# Predictions of a model fitted to DFT for real and hypothetical materials

We ran ML-DFT-r2SCAN on a NiZr2S4(100) slab (Fd-3m, no. 227) and found that its H adsorption energy (r2SCAN) is 0.18 eV.
When the (100) surface of Ta2Cr3Bi4 (P21/c) is calculated with ML-DFT-r2SCAN, the O adsorption energy (r2SCAN) is -0.01 eV.